Rough figures, taken from calculations and perturbed at random

approximate HSE06 run on monoclinic ZrO2, Nb-La pair (Nb_Zr–La_Zr) finished: pairing energy for La_Zr[0] + Nb_Zr[+] → (La_Zr-Nb_Zr)[+] (positive = bound) = 0.06 eV
approximate HSE06 run on InGaZnO4 in P2/m, Hf on In's site next to a vacancy of In, an ordered alloy (remark: Hf_In–v_In can rearrange into a lower defect) finished: pairing energy for E_F at the CBM (positive = bound) = 1.4 eV
approximate HSE06 run on GaN, N-P pair (N_i–P_N) finished: pairing energy for P_N[0] + N_i[-] → (P_N-N_i)[-] (positive = bound) = 0.24 eV
approximate HSE06 run on ordered Hf0.5Zr0.5O2 in Pc, no. 7, O-Ta pair (O_i–Ta_Hf), chemically ordered alloy (remark: the host may rearrange around Ta_Hf–O_i(+3); the host may rearrange around O_i(+2)) finished: pairing energy for Fermi level at the host's own trapped hole's level (positive = bound) = -0.43 eV
approximate HSE06 run on diamond cubic Si in Fd-3m, B on Si's site next to interstitial Cu finished: pairing energy for neutral pair from neutral constituents (positive = bound) = 1.38 eV
approximate HSE06 run on sapphire (Al2O3), Hf-F pair (Hf_Al–F_O) finished: pairing energy for F_O[+] + Hf_Al[-] → (F_O-Hf_Al)[0] (positive = bound) = 1.47 eV